Surrogate-model predictions

* sinoite (Si$_{2}$N$_{2}$O), beryllium–magnesium defect pair (Be$_\text{Si}$–Mg$_\text{Si}$): estimated HSE06 binding energy (positive if they attract) (Fermi level at mid-gap) -1.93 eV
* zinc-blende SiGe in F-43m, As on Si's site next to In on Si's site, an ordered alloy: ML-predicted HSE06 binding energy (positive if they attract) (between neutral defects) 1.39 eV
* AlN, silicon–zinc defect pair (Si$_\text{Al}$–Zn$_\text{Al}$): ML-estimated HSE06 (remark: shallow levels aren't counted) transition level above valence band (+1/0) 0.41 eV
* 2H-WS2 in P63/mmc, interstitial Cu next to interstitial N: estimated HSE06 binding energy (positive if they attract) (Cu_i(+1) + N_i(-1) → Cu_i–N_i(0)) 1.32 eV
* zircon-type ZrSiO$_{4}$, diffusion of oxygen-site chlorine via oxygen vacancies, charge state +3: ML-r²SCAN migration barrier 2.84 eV
* 2H-MoS$_{2}$, germanium–nitrogen defect pair (Ge$_\text{Mo}$–N$_\text{S}$): estimated HSE06 (remark: shallow levels aren't counted) transition level above valence band (0/-1) 0.17 eV
* bixbyite In$_{2}$O$_{3}$ in Ia-3, beryllium–silicon defect pair (Be$_\text{In}$–Si$_\text{In}$): surrogate HSE06 binding energy (positive if they attract) (Fermi level at mid-gap) 0.64 eV
* monoclinic HfO$_{2}$, boron–fluorine defect pair (B$_\text{Hf}$–F$_\text{i}$): estimated HSE06 binding energy (positive if they attract) (B_Hf(-1) + F_i(0) → B_Hf–F_i(-1)) 1.04 eV
* InGaZnO4 in P2/m, Ca on Ga's site next to S on O's site, an ordered alloy: surrogate HSE06 binding energy (positive if they attract) (Fermi level at the conduction band's bottom) -0.06 eV
* α-Al2O3 in R-3c, Be on Al's site next to P on O's site: estimated HSE06 binding energy (positive if they attract) (Be_Al(-1) + P_O(-1) → Be_Al–P_O(-2)) -0.12 eV
* beta-Ga$_{2}$O$_{3}$, tellurium–vacancy defect pair (Te$_\text{O}$–V$_\text{Ga}$): estimated HSE06 (remark: shallow levels aren't counted) transition level above valence band (0/-1) 2.53 eV
* AlAs, calcium–silicon defect pair (Ca$_\text{Al}$–Si$_\text{Al}$): ML-estimated HSE06 binding energy (positive if they attract) (Ca_Al(0) + Si_Al(+1) → Ca_Al–Si_Al(+1)) 0.25 eV
* BN in F-43m, Nb on B's site next to interstitial Fe: ML-predicted HSE06 (remark: shallow levels aren't counted) transition level above valence band (+4/+3) 0.49 eV
* HfZrO$_{4}$ in Pc, lutetium–tungsten defect pair (Lu$_\text{Zr}$–W$_\text{Hf}$), ordered arrangement of the alloy atoms: ML-predicted HSE06 (remark: shallow levels aren't counted) transition level above valence band (0/-1) 3.67 eV
* GaN, oxygen interstitial migration, charge state +2: ML-predicted r²SCAN migration barrier 1.91 eV
* β-Si3N4 in P63/m, Fe on Si's site next to Zr on Si's site: surrogate HSE06 binding energy (positive if they attract) (Fe_Si(-2) + Zr_Si(0) → Fe_Si–Zr_Si(-2)) 0.46 eV